Estimated by a model fitted to DFT

| Crystal | Symmetry | Case | Functional | Hopping barrier for long-range diffusion [eV] |
|---|---|---|---|---|
| SiC | F-43m | +1 state of K_Si bound to a nearest-neighbour Si vacancy, 3C | ML-predicted HSE06 | 5.18 |